Approximate values from a learned model for known or invented materials (not simulated directly):

## non-crystalline silicon-antimony-selenium-sulfur (14 at.% Si, 16 at.% Sb, 43 at.% Se and 27 at.% S)
an ML model of a learned potential results
dens.: 3.59 g cm⁻³

## non-crystalline Ti22.8Ta7.1Si2.3O67.8
an ML model of a learned potential results
dens.: 4.84 g cm⁻³

## amorphous Ge52Se48
an ML model of a learned potential results
dens.: 4.66 g cm⁻³

## amorphous Ge19Si7S74
an ML model of a learned potential results
dens.: 2.09 g cm⁻³

## non-crystalline gallium-germanium-arsenic-selenium (6 at.% Ga, 41 at.% Ge, 14 at.% As and 39 at.% Se)
an ML model of a learned potential results
dens.: 4.73 g cm⁻³

## amorphous SiO2-TiO2 (molar ratio 89:11)
an ML model of a learned potential results
dens.: 2.23 g cm⁻³

## amorphous Se oxynitride with 12% N
an ML model of a learned potential results
dens.: 3.76 g cm⁻³

## non-crystalline Si20.1Sc15.8O64
an ML model of a learned potential results
dens.: 2.84 g cm⁻³

## amorphous As90Sc10 oxide
an ML model of a learned potential results
dens.: 3.52 g cm⁻³

## non-crystalline Sr33.9Sc7.2Ta4.1O54.9
an ML model of a learned potential results
dens.: 4.58 g cm⁻³

## non-crystalline Si28.15Ta3.6Ti0.98O67.27
an ML model of a learned potential results
dens.: 2.73 g cm⁻³

## amorphous Sb23Si10Te52S15
an ML model of a learned potential results
dens.: 4.97 g cm⁻³

## non-crystalline arsenic-tellurium-selenium (28 at.% As, 59 at.% Te and 13 at.% Se)
an ML model of a learned potential results
dens.: 5.33 g cm⁻³

## amorphous Si85La15 oxide
an ML model of a learned potential results
dens.: 2.80 g cm⁻³

## non-crystalline Y21.1Si15.7Ti1.5O53.1N8.6
an ML model of a learned potential results
dens.: 4.17 g cm⁻³

## non-crystalline Si27Al3.4Sc2.7Ta1O65.8
an ML model of a learned potential results
dens.: 2.46 g cm⁻³